At the ML-r2SCAN+rVV10 level, TaTe2 [C2/m] shows a mean linear CTE at 300 K of 13.2 ppm/K.
According to ML-r2SCAN, quasi-harmonic to first order, Sr2Cr3Ga [R-3m] has a direction-averaged linear expansion coefficient α_L(300 K) computed with the r2SCAN functional of 17.8 ppm/K.
At the ML-r2SCAN, quasi-harmonic to first order level, YTi7VN9 [Pmc21] shows a direction-averaged linear expansion coefficient α_L(300 K) computed with the r2SCAN functional of 7.3 ppm/K.
At the ML-r2SCAN, quasi-harmonic to first order level, YV3N6 [P21/m] shows a direction-averaged linear expansion coefficient α_L(300 K) computed with the r2SCAN functional of 10.2 ppm/K.
According to ML-DFT (r2SCAN), CaCu2O4 [I41/a] has a mean linear CTE at 300 K of 8.4 ppm/K.
At the ML-r2SCAN, quasi-harmonic to first order level, Zr4TaN5 [Pmm2] shows a direction-averaged linear expansion coefficient α_L(300 K) computed with the r2SCAN functional of 6.1 ppm/K.
According to ML-DFT (r2SCAN), CaZn7O8 [P3m1] has a mean linear CTE at 300 K of 4.1 ppm/K.
According to ML-DFT (r2SCAN), MgHfO2 [P63/mmc] has a mean linear CTE at 300 K of 8.2 ppm/K.
According to ML-r2SCAN, quasi-harmonic to first order, MgZr3N4 [Cmmm] has a direction-averaged linear expansion coefficient α_L(300 K) computed with the r2SCAN functional of 7.5 ppm/K.
At the ML-DFT (r2SCAN) level, Ca2ZrTiO6 [Fm-3m] shows a mean linear CTE at 300 K of 9.5 ppm/K.
According to ML-r2SCAN+rVV10, quasi-harmonic to first order, CP3 [R-3m] has a direction-averaged linear expansion coefficient α_L(300 K) computed with the r2SCAN functional of 7.2 ppm/K.
At the ML-r2SCAN, quasi-harmonic to first order level, Cu2AgGa2 [Cmmm] shows a direction-averaged linear expansion coefficient α_L(300 K) computed with the r2SCAN functional of 20.2 ppm/K.
At the ML-DFT (r2SCAN) level, TbFeSi2 [P21/m] shows a mean linear CTE at 300 K of 9.1 ppm/K.
According to ML-r2SCAN+rVV10, Li10TaNbO10 [P4/ncc] has a mean linear CTE at 300 K of 16.7 ppm/K.
At the ML-DFT (r2SCAN) level, IrGe [P213] shows a mean linear CTE at 300 K of 8.5 ppm/K.
At the ML-DFT (r2SCAN) level, Ba(OH)Br [Pnma] shows a mean linear CTE at 300 K of 22.2 ppm/K.
According to ML-DFT (r2SCAN), Zr4TeP2S [Fmmm] has a mean linear CTE at 300 K of 9.5 ppm/K.
According to ML-r2SCAN, quasi-harmonic to first order, TiCoGa4Si [P4/mmm] has a direction-averaged linear expansion coefficient α_L(300 K) computed with the r2SCAN functional of 12.8 ppm/K.
According to ML-r2SCAN+rVV10, quasi-harmonic to first order, C10H12MoO2S4 [P-1] has a direction-averaged linear expansion coefficient α_L(300 K) computed with the r2SCAN functional of 23.7 ppm/K.
According to ML-r2SCAN, quasi-harmonic to first order, BiNi2Ge [P63/mmc] has a direction-averaged linear expansion coefficient α_L(300 K) computed with the r2SCAN functional of 14.4 ppm/K.
At the ML-r2SCAN, quasi-harmonic to first order level, Sr6Mg23In [Fm-3m] shows a direction-averaged linear expansion coefficient α_L(300 K) computed with the r2SCAN functional of 18.8 ppm/K.
At the ML-r2SCAN, quasi-harmonic to first order level, Sr3Y3Zn4Ga8Co2 [P4mm] shows a direction-averaged linear expansion coefficient α_L(300 K) computed with the r2SCAN functional of 16.0 ppm/K.
According to ML-DFT (r2SCAN), BaNd2O4 [Pnma] has a mean linear CTE at 300 K of 11.1 ppm/K.
According to ML-r2SCAN+rVV10, RuW7S16 [R3m] has a mean linear CTE at 300 K of 6.9 ppm/K.
According to ML-r2SCAN, quasi-harmonic to first order, Zn3InN3 [Pmn21] has a direction-averaged linear expansion coefficient α_L(300 K) computed with the r2SCAN functional of 8.7 ppm/K.
At the ML-DFT (r2SCAN) level, Hf2Mn8SiC2 [P-6m2] shows a mean linear CTE at 300 K of 10.0 ppm/K.
According to ML-r2SCAN+U, NaV(HPO4)(PO4) [Pc] has a mean linear CTE at 300 K of 11.7 ppm/K.
At the ML-r2SCAN, quasi-harmonic to first order level, AcNiPuO6 [P312] shows a direction-averaged linear expansion coefficient α_L(300 K) computed with the r2SCAN functional of 5.8 ppm/K.
According to ML-r2SCAN, quasi-harmonic to first order, RuSn6Bi2 [P-62m] has a direction-averaged linear expansion coefficient α_L(300 K) computed with the r2SCAN functional of 16.3 ppm/K.
According to ML-DFT (r2SCAN), AlMo4N5 [P3m1] has a mean linear CTE at 300 K of 5.3 ppm/K.
According to ML-r2SCAN, quasi-harmonic to first order, Pr2Ni2Sn [Immm] has a direction-averaged linear expansion coefficient α_L(300 K) computed with the r2SCAN functional of 13.4 ppm/K.
According to ML-DFT (r2SCAN), Hf15Nb5AlN12 [I-42m] has a mean linear CTE at 300 K of 5.9 ppm/K.